Q: What does ML-r²SCAN with HSE06 band edges give for Nb3Ge/AlAs (001) (remark: this method failed a lab check)?
A: The n-type Schottky barrier is 0.81 eV.

Task: estimate the ML-r²SCAN with HSE06 band edges result for VSi2/H-terminated diamond (110) (remark: this method failed a lab check).
Answer: n-type Schottky barrier 4.91 eV

Task: estimate the ML-r²SCAN with HSE06 band edges result for Ag3Sb on ZnO(0001) (remark: this method failed a lab check).
Answer: n-type Schottky barrier -0.24 eV

Task: estimate the ML-r²SCAN with HSE06 band edges result for TaGe2 on β-Ga2O3(001) (remark: this method failed a lab check).
Answer: n-type Schottky barrier 0.49 eV

Q: What does ML-r²SCAN with HSE06 band edges give for Mg5Ga2/CdS (10-10) (remark: this method failed a lab check)?
A: The n-type Schottky barrier is -0.10 eV.

Task: estimate the ML-r²SCAN with HSE06 band edges result for NiZn/β-Ga2O3 (-201) (remark: this method failed a lab check).
Answer: n-type Schottky barrier 0.42 eV

Q: What does ML-r²SCAN with HSE06 band edges give for Ga/ZnO (10-10) (remark: this method failed a lab check)?
A: The n-type Schottky barrier is -0.17 eV.

Task: estimate the ML-r²SCAN with HSE06 band edges result for GdB6/4H-SiC (000-1) (remark: this method failed a lab check; 4f levels left out).
Answer: n-type Schottky barrier 2.76 eV

Task: estimate the ML-r²SCAN with HSE06 band edges result for Sc3FeC4/ZnO (0001) (remark: this method failed a lab check).
Answer: n-type Schottky barrier -0.52 eV

Q: What does ML-r²SCAN with HSE06 band edges give for NiSb2 on 3C-SiC(110) (remark: this method failed a lab check)?
A: The n-type Schottky barrier is 0.65 eV.

Task: estimate the ML-r²SCAN with HSE06 band edges result for HfH2/AlP (110) (remark: this method failed a lab check).
Answer: n-type Schottky barrier 0.51 eV

Q: What does ML-r²SCAN with HSE06 band edges give for Mo2B/F-terminated diamond (110) (remark: this method failed a lab check)?
A: The n-type Schottky barrier is 0.93 eV.

Task: estimate the ML-r²SCAN with HSE06 band edges result for Ni2In3/F-terminated diamond (001) (remark: this method failed a lab check).
Answer: n-type Schottky barrier 1.21 eV

Q: What does ML-r²SCAN with HSE06 band edges give for MoIr3 on 4H-SiC(000-1) (remark: this method failed a lab check)?
A: The n-type Schottky barrier is 1.06 eV.

Task: estimate the ML-r²SCAN with HSE06 band edges result for Re3B on c-BN(001) (remark: this method failed a lab check).
Answer: n-type Schottky barrier 3.17 eV

Task: estimate the ML-r²SCAN with HSE06 band edges result for HfNi2Ga on CdZnTe2(001) (remark: this method failed a lab check).
Answer: n-type Schottky barrier 0.65 eV

Q: What does ML-r²SCAN with HSE06 band edges give for Ti3Ga on 3C-SiC(001) (remark: this method failed a lab check)?
A: The n-type Schottky barrier is 0.17 eV.

Task: estimate the ML-r²SCAN with HSE06 band edges result for Nb3Au/InP (110) (remark: this method failed a lab check).
Answer: n-type Schottky barrier 0.34 eV

Q: What does ML-r²SCAN with HSE06 band edges give for Pd3P on Ga2AsP(001) (remark: this method failed a lab check)?
A: The n-type Schottky barrier is 1.16 eV.

Q: What does ML-r²SCAN with HSE06 band edges give for MgIr2/4H-SiC (000-1) (remark: this method failed a lab check)?
A: The n-type Schottky barrier is 1.03 eV.

Task: estimate the ML-r²SCAN with HSE06 band edges result for Mo5Si3/AlSb (110) (remark: this method failed a lab check).
Answer: n-type Schottky barrier 0.85 eV

Task: estimate the ML-r²SCAN with HSE06 band edges result for NbIr on ZnO(10-10) (remark: this method failed a lab check).
Answer: n-type Schottky barrier -0.15 eV

Q: What does ML-r²SCAN with HSE06 band edges give for V3Ge on β-Ga2O3(100) (remark: this method failed a lab check)?
A: The n-type Schottky barrier is 0.28 eV.

Q: What does ML-r²SCAN with HSE06 band edges give for LaNi3/InGaP2 (001) (remark: this method failed a lab check)?
A: The n-type Schottky barrier is 0.49 eV.

Task: estimate the ML-r²SCAN with HSE06 band edges result for TaNi2Ga/SiGe (001) (remark: this method failed a lab check).
Answer: n-type Schottky barrier 0.63 eV

Q: What does ML-r²SCAN with HSE06 band edges give for Ni2P/InAlAs2 (001) (remark: this method failed a lab check)?
A: The n-type Schottky barrier is 0.66 eV.

Q: What does ML-r²SCAN with HSE06 band edges give for HfSn/GaN (000-1) (remark: this method failed a lab check)?
A: The n-type Schottky barrier is 0.84 eV.

Q: What does ML-r²SCAN with HSE06 band edges give for Ni2In3/ZnO (0001) (remark: this method failed a lab check)?
A: The n-type Schottky barrier is -0.19 eV.

Q: What does ML-r²SCAN with HSE06 band edges give for IrGa/Si (110) (remark: this method failed a lab check)?
A: The n-type Schottky barrier is 0.64 eV.

Task: estimate the ML-r²SCAN with HSE06 band edges result for YH2/AlN (000-1) (remark: this method failed a lab check).
Answer: n-type Schottky barrier 2.43 eV

Task: estimate the ML-r²SCAN with HSE06 band edges result for RhIn/CdSe (0001) (remark: this method failed a lab check).
Answer: n-type Schottky barrier -0.09 eV

Task: estimate the ML-r²SCAN with HSE06 band edges result for Ta2Co/CdZnTe2 (001) (remark: this method failed a lab check).
Answer: n-type Schottky barrier 0.92 eV